Predictions of a model fitted to DFT for real and hypothetical materials

Task: estimate the ML-r2SCAN+rVV10 result for amorphous Si₂₁.₁Mg₁₅.₄La₄.₁O₅₀.₅N₈.₉ (remark: a learned potential made the glass).
Answer: Young's modulus (Y) 106 GPa

Q: What does ML-r²SCAN give for a Sb₃Fe/a-ZrO₂ stack (remark: a learned potential made the glass)?
A: The work of adhesion Wad for rigid separation is 0.28 J/m2.